GdRh4B4 (P4_2/nmc) by ML-r2SCAN meta-GGA -> absorptive part of the interband relative permittivity at 2 eV 20.0